Surrogate-model predictions

indium phosphide, migration of the vanadium interstitial, charge state +1 / estimated r²SCAN / migration barrier: 0.99 eV
monoclinic HfO2, single Hf vacancy as a nearest neighbour of the Al_Hf substitutional defect / ML-HSE06 / binding energy of the -1 complex: 0.77 eV
diamond-cubic germanium, substitutional tin atom complexed with a substitutional vanadium atom / ML-HSE06 / binding energy (positive if they attract) (Sn_Ge(0) + vanadium_Ge(-1) → Sn_Ge–vanadium_Ge(-1)): 0.06 eV
beta-Ga2O3 [C2/m], Mg_Ga-Cl_i pair / ML-predicted HSE06 / pair binding energy for a Fermi level at the conduction band's bottom: 0.15 eV
alpha-quartz SiO2 [P3221], nitrogen interstitial beside carbon substituting for oxygen / ML-HSE06 / binding energy (positive if they attract) (C_O(0) + N_i(+1) → C_O–N_i(+1)): 4.45 eV
hafnon (HfSiO4), substitutional Sb on the Si site paired with a vacant Si site at nearest-neighbour distance / estimated HSE06 / charge-conserving binding energy for Sb_Si(+1) + v_Si(0) → Sb_Si–v_Si(+1): 0.5 eV
In0.5Ga0.5As, with In and Ga in alternate (001) planes (the real alloy is mostly random), interstitial C next to interstitial Cr / ML-estimated HSE06 / binding energy when E_F lies at the conduction band's bottom: 0.78 eV
wurtzite AlN [P63mc], K_i defect immediately neighbouring the Al monovacancy / ML-predicted HSE06 (remark: shallow levels aren't counted) / +1/0 level relative to the VBM: 1.18 eV
monoclinic ZrO2 [P21/c], Li_Zr substitutional defect paired with N at an interstitial site at nearest-neighbour distance / estimated HSE06 (remark: shallow levels aren't counted) / transition level above valence band (-2/-4): 3.52 eV
cassiterite (SnO2), C on O's site next to I on O's site / surrogate HSE06 / energy gain upon C_O(+6) + I_O(+1) → C_O–I_O(+7): -1.24 eV
tetragonal SrTiO3, Al on the Ti site paired with interstitial Cr / ML-HSE06 / binding energy (positive if they attract) (Fermi level at the conduction band's bottom): 0.16 eV
2H-WSe2 [P63/mmc], Ba on W's site next to interstitial C / ML-HSE06 (remark: shallow levels aren't counted) / transition level for +1/0 relative to the VBM: 0.23 eV
cubic BAs [F-43m], Zr-on-B substitution with the Si_B substitutional defect as its nearest neighbour / surrogate HSE06 / pair binding energy for a Fermi level at the conduction band's bottom: -0.18 eV
zinc-blende GaAs, 1NN complex of In on the Ga sublattice with a single Cr interstitial / estimated HSE06 / complex binding energy with E_F at mid-gap: 0.08 eV
zinc-blende ZnS [F-43m], Be interstitial next to a Li_i interstitial / ML-estimated HSE06 / fixed-charge binding energy for Be_i(+2) + Li_i(+1) → Be_i–Li_i(+3): -0.75 eV
SiGe, ordered as zinc blende (the real alloy is random), S at a site normally held by Si as a nearest neighbour of Be at a site normally held by Si / estimated HSE06 (remark: shallow levels aren't counted) / transition level below conduction band (0/-1): 0.17 eV
zinc-blende AlAs, nearest-neighbor pair of fluorine replacing an arsenic atom and a beryllium atom occupying an aluminum site / ML-predicted HSE06 / fixed-charge binding energy for Be_Al(-1) + F_As(0) → Be_Al–F_As(-1): 0.48 eV
α-Al2O3, single Se atom replacing O as a nearest neighbour of N occupying one O site / estimated HSE06 (remark: shallow levels aren't counted) / position of the +1/0 level above the VBM: 2.74 eV
hexagonal La2O3, Ga on La's site next to Sr on La's site / ML-HSE06 (remark: shallow levels aren't counted) / 0/-1 level relative to the VBM: 0.74 eV
alpha-SnO [P4/nmm], C_O-Si_Sn pair / estimated HSE06 (remark: shallow levels aren't counted) / energy of the +4/0 transition above the valence band top: 0.32 eV
4H-SiC, substitutional As on the Si site immediately neighbouring one Ni atom in an interstitial position / surrogate HSE06 / binding energy of the 0 complex: 0.68 eV
In2O3 [Ia-3], Ti migration by the interstitial mechanism, bixbyite, charge +2 / estimated HSE06 / energy barrier for diffusion (excluding formation): 1.52 eV
zinc-blende GaP [F-43m], 1NN complex of the Mn_Ga substitutional defect with Ca on the Ga sublattice / surrogate HSE06 (remark: shallow levels aren't counted) / position of the 0/-1 level above the VBM: 0.1 eV
anatase TiO2 [I41/amd], complex of substitutional Mg on the Ti sublattice and an extra, interstitial Li atom / ML-predicted HSE06 / binding energy with pair and constituents neutral: 2.6 eV